- SiZnAl (space group P63/m): ML-r2SCAN shear modulus 28.0 GPa
- Li2ZnS2 (space group P3m1), copper dopant on a zinc site: ML-r2SCAN+rVV10 with HSE06 band edges (remark: further charges may be stable) (−1/0) CTL above the VBM 1.27 eV
- solid solution of arsenic in aluminum at a temperature of 800 K: ML-r2SCAN GB segregation free energy -0.46 eV
- NdYO3 (space group Pnma), oxygen diffusion via vacancies, ion charge: -2, path: the easiest: ML-r2SCAN on a learned potential's paths E_mig 0.43 eV
- amorphous Co–Y–W (74 at.% Co, 24 at.% Y and 2 at.% W): ML-r2SCAN (remark: a learned potential made the glass) energy of formation ΔEf 0.04 eV/atom
- InxGa1−xAs (x = 0.75)/InxAl1−xP (x = 0.625) heterostructure on a (001) GaP substrate: ML-HSE06+SOC (remark: this method failed a lab check) barrier height for holes going from In0.75Ga0.25As to In0.625Al0.375P 0.89 eV
- P2Se3 (space group P21/c), interstitial P: ML-DD-RSH-CAM (remark: further charges may be stable) (0/+1) CTL above the VBM 1.50 eV
- amorphous KAlCaSiOx (K:Al:Ca:Si = 32:29:25:14): ML-r2SCAN with HSE06's shift (remark: a learned potential made the glass; this method failed a lab check) predicted Tauc gap 5.00 eV
- N19H20O (space group Cmc21), bromine dopant on an oxygen site: ML-HSE06 (remark: further charges may be stable) (−1/0) CTL above the VBM 2.97 eV
- Cu6Hg3Se4S12 (space group R3): ML-r2SCAN compression modulus 59 GPa
- magnesium silicon phosphide (space group Pna21): ML-r2SCAN ε(0) 9.9
- TaC(100)/1L-MoSi2N4: ML-r2SCAN+rVV10 with HSE06 band edges (remark: this method failed a lab check) n-type barrier height 0.01 eV
- RaCoIO6 (space group P312): ML-r2SCANh ε(0) 9.0
- K0.5Na0.5NbO3/La0.5Bi0.5Al0.25Lu0.75O3 on KTa0.25Sb0.75O3(001): an ML model of a dielectric-dependent hybrid+SOC (remark: this method failed a lab check) barrier height for electrons going from K0.5Na0.5NbO3 to La0.5Bi0.5Al0.25Lu0.75O3 1.78 eV
- Y3InNi2Te7 (space group Cmcm): ML-r2SCAN+rVV10 ωp 1.51 eV
- BaCr2(P2O7)2 (space group P1): ML-r2SCAN+U compression modulus 73 GPa
- amorphous In0.6Ta0.4O1.9/GaN interface: ML-r2SCAN with hybrid band edges (remark: a learned potential made the glass; this method failed a lab check) conduction band offset (In0.6Ta0.4O1.9 relative to GaN) -0.13 eV
- YBi2Ge(0 4 1) slab (space group Cmcm): ML-r2SCAN workfunction 4.14 eV
- C4H4O2N2 (space group P21/c): ML-r2SCAN+rVV10 hole effective mass mp* 4.1 m₀
- amorphous Si-La-Mg-O-N (cation ratio Si:La:Mg = 57:35:8, N/(N+O) = 0.31): ML-r2SCAN (remark: a learned potential made the glass) per-atom formation energy -2.62 eV/atom
- CaGa2Se4 (space group I422), (100) surface: ML-r2SCAN+rVV10 γ_surf 0.36 J m-2
- monolayer SnS2 on Cu(100): ML-r2SCAN+rVV10 with HSE06 band edges (remark: this method failed a lab check) n-type barrier height 0.47 eV
- amorphous Ga–Si–As–S (21 at.% Ga, 21 at.% Si, 18 at.% As and 40 at.% S): ML-r2SCAN+rVV10 (remark: a learned potential made the glass) energy of formation ΔEf -0.37 eV/atom
- NiAl(110)/1L-PtSe2: ML-r2SCAN+rVV10 Wad (unrelaxed) 1.09 J m-2
- amorphous Al2O3/crystalline IrMo interface: ML-r2SCAN (remark: a learned potential made the glass) W_sep (unrelaxed) 2.37 J m-2
- BaSrGa(1 3 1) slab (space group C2/m): ML-r2SCAN γ_surf 0.40 J m-2
- Y2MgInCoSn8 (space group P1): ML-r2SCAN compression modulus 60 GPa
- LiZn2AsI2 (space group P-3m1): ML-r2SCAN+rVV10 ΔEf -0.69 eV/atom
- Ni3P(101) (I-4) deposited on RbN3(100) (I4/mcm): ML-r2SCAN+rVV10 (remark: this method failed a lab check) work of interfacial separation 0.72 J m-2
- CaY4Se5 (space group I4/m): ML-r2SCAN predicted band gap 0.00 eV
- Y2ScNi (space group Pnma): ML-PBEsol room-temperature resistivity 192 μΩ-cm
- Co2FeAl(110) (Fm-3m) deposited on SrZrO3(001) (Pnma): ML-r2SCAN+rVV10 (remark: this method failed a lab check) work of interfacial separation 1.50 J m-2